TmInB₂₄Ag₄ (Imm2) / ML-r2SCAN / crystallographic density Dx 5.3 g/cc
Ge5Al2Si (I4/mcm) / ML-r2SCAN / crystallographic density Dx 4.3 g/cc
Ru₂HfSc₂Cr₂Ba₂As₂O₈ (I4/mmm) / ML-LDA / crystallographic density Dx 7.2 g/cc
Ga4As3P (Pmm2) / ML-r2SCAN+rVV10 / crystallographic density Dx 5.1 g/cc